Estimates for ideal, clean interfaces

Li (111) grown on LaGa2 (10-12) | surrogate r²SCAN+rVV10 | work of separation 1.8 J/m²
BaSnO3 (100) grown on InSb (100) | surrogate r²SCAN+rVV10 | work of separation 1.1 J/m²
C2/c BiVO4(010) on Pna21 MgSiN2(010) | surrogate r²SCAN+rVV10 | work of separation 2.1 J/m²
CaPtO3 (110) grown on polar orthorhombic ZrO2 (100) | surrogate r²SCAN+rVV10 | work of separation 2.2 J/m²
Ti2AlN (0001) grown on ScPd3 (110) | surrogate r²SCAN+rVV10 | work of separation 4.5 J/m²
Fm-3m KH(100) on P4/nmm CaHCl(001) | surrogate r²SCAN+rVV10 | work of separation 0.2 J/m²
Sn (110) grown on BaZnOS (110) | surrogate r²SCAN+rVV10 (remark: this method failed a lab check: work of separation) | work of separation 1 J/m²
YB6 (111) grown on Ba2ZnN2 (001) | surrogate r²SCAN+rVV10 (remark: this method failed a lab check: work of separation) | work of separation 0.9 J/m²
MoP2 (010) grown on Sr4As2O (001) | surrogate r²SCAN+rVV10 (remark: this method failed a lab check: work of separation) | work of separation 1.1 J/m²
Pm-3m Ni3Si(110) on R32 Ni3Se2(10-11) | surrogate r²SCAN+rVV10 | work of separation 2.5 J/m²
MgPdF6 (01-12) grown on K3AuO (110) | surrogate r²SCAN+rVV10 | work of separation 1.2 J/m²
Xe (110) grown on RbLuO2 (0001) | surrogate r²SCAN+rVV10 | work of separation 0.2 J/m²
P63/mmc NiAs(10-10) on I4/mmm Sr2TiO4(110) | surrogate r²SCAN+rVV10 (remark: this method failed a lab check: work of separation) | work of separation 0.5 J/m²
K (110)–trigonal boria-type B2O3 (01−11) interface | surrogate r²SCAN+rVV10 (remark: this method failed a lab check: a work of adhesion's change between two substrates) | work of separation 0.5 J/m²
Pm-3m Cu3Au(111) on Fm-3m NaI(110) | surrogate r²SCAN+rVV10 (remark: this method failed a lab check: work of separation) | work of separation 0.6 J/m²
P63/mmc Ti3SiC2(0001) on Fm-3m LaMg3(110) | surrogate r²SCAN+rVV10 | work of separation 2.8 J/m²
TiIr3 (111) grown on Mo2C (010) | surrogate r²SCAN+rVV10 | work of separation 5.2 J/m²
Te (10-10) grown on RbF (100) | surrogate r²SCAN+rVV10 | work of separation 0.2 J/m²
Cu (100) grown on SiO2 (001) [P4_12_12] | surrogate r²SCAN+rVV10 (remark: this method failed a lab check: work of separation) | work of separation 1.6 J/m²
Ti3Al (0001) grown on Ba2SnO4 (001) | surrogate r²SCAN+rVV10 (remark: this method failed a lab check: work of separation) | work of separation 1.3 J/m²
P4/nmm ZrSiSe(001) on R-3 CrGeTe3(0001) | surrogate r²SCAN+rVV10 (remark: this method failed a lab check: work of separation) | work of separation 0.3 J/m²
Pd (111) grown on CaCd2P2 (0001) | surrogate r²SCAN+rVV10 (remark: this method failed a lab check: work of separation) | work of separation 2.2 J/m²
Mo3Ge (100) grown on Nd (0001) | surrogate r²SCAN+rVV10 | work of separation 3.1 J/m²
Nb2Se (100) grown on CsAu (110) | surrogate r²SCAN+rVV10 (remark: this method failed a lab check: work of separation) | work of separation 0.9 J/m²
P63/mmc PtSn(10-10) on Pm-3m LuPd(100) | surrogate r²SCAN+rVV10 | work of separation 3.1 J/m²
P6/mmm ScB2(10-11) on I4/mmm MoSi2(001) | surrogate r²SCAN+rVV10 | work of separation 3.1 J/m²
Ti3B4 (001) grown on NdMg2 (111) | surrogate r²SCAN+rVV10 | work of separation 2.2 J/m²
NdCd (100) grown on Tb (0001) | surrogate r²SCAN+rVV10 | work of separation 2.5 J/m²
trigonal GeO2 (10-11) grown on GaF3 (10-14) | surrogate r²SCAN+rVV10 | work of separation 1.5 J/m²
AlN (10-10) grown on NdPdBi (100) | surrogate r²SCAN+rVV10 | work of separation 1.6 J/m²
ZrW2 (110) grown on Ni3Si (100) | surrogate r²SCAN+rVV10 | work of separation 5.2 J/m²
P-4m2 Ga2AsP(100) [zincblende (110)] on F-43m ScAuSn(110) | surrogate r²SCAN+rVV10 | work of separation 1.5 J/m²